Surrogate-model predictions

aluminium nitride, vanadium at an interstitial site complexed with substitutional Be on the Al site / ML-estimated HSE (remark: shallow levels aren't counted) / (2+/+) level relative to the valence band maximum: 2.44 eV
monoclinic HfO2 (P21/c), one O atom in place of a host Hf atom adjacent to Cd occupying one Hf site / ML-HSE06 / stabilization energy of the pair in Cd_Hf(0) + O_Hf(+2) → Cd_Hf–O_Hf(+2): 0.91 eV
hafnon, HfSiO4, complex of the Ge_Hf substitutional defect and a single Cu interstitial at nearest-neighbour separation / surrogate HSE06 / binding energy (positive if they attract) (Ge_Hf(-2) + Cu_i(-1) → Ge_Hf–Cu_i(-3)): 0.48 eV
SiC (P63mc), Cr migration by the interstitial mechanism, 4H, charge +3 / ML-estimated r2SCAN / hopping barrier for long-range diffusion: 2.84 eV
bixbyite In2O3, C replacing an O atom next to Cl in place of one O atom / estimated HSE06 (remark: shallow levels aren't counted) / (+1/0) level measured from the valence band maximum: 2.56 eV
monoclinic ZrO2, 1NN complex of the C-on-O substitution with substitutional B on the Zr site / surrogate HSE06 (remark: shallow levels aren't counted) / thermodynamic +5/+3 level above the valence band: 2.25 eV
wurtzite GaN, +4 state of Ti(i) / estimated r2SCAN / hopping barrier for long-range diffusion: 1.77 eV
quartz (SiO2) (P3221), Ga occupying one Si site paired with a single C interstitial at nearest-neighbour distance / ML-estimated HSE06 / neutral-state association energy: 3.86 eV
wurtzite ZnO, Cl on the O site paired with a Li_i interstitial / estimated HSE06 / defect-pair binding energy for Cl_O(+1) + Li_i(+1) → Cl_O–Li_i(+2): -0.43 eV
rock-salt MgO, Y_Mg-V_Mg pair in the -1 charge state / estimated r2SCAN / migration enthalpy: 2.94 eV
α-Al2O3, Sr on Al's site next to Ti on Al's site / ML-HSE06 / binding energy for Sr_Al(-1) + Ti_Al(0) → Sr_Al–Ti_Al(-1): 0.17 eV
C (Fd-3m), Sn substituting for C and Cr at an interstitial site side by side / estimated HSE06 / binding energy (Fermi level at the conduction band's bottom): 1.52 eV
HfZrO4 (Pc), W-on-Hf substitution adjacent to C at an interstitial site, an ordered alloy / ML-HSE06 / binding energy associated with W_Hf(+2) + C_i(+4) → W_Hf–C_i(+6): -0.56 eV
h-BN (P63/mmc), interstitial Li atom directly beside Sc occupying one B site / ML-predicted HSE06 / stabilization energy of the pair in Sc_B(0) + Li_i(+1) → Sc_B–Li_i(+1): 0.98 eV
germanium, complex of In at a Ge site and substitutional Mg on the Ge sublattice / estimated HSE06 / binding energy with the Fermi level at mid-gap: -0.62 eV